Surrogate-model predictions

surrogate HSE06 predicts that a complex of Al on the Hf site and Be substituting for Hf in monoclinic HfO2 has a binding energy (positive if they attract) (between neutral defects) of 1.5 eV.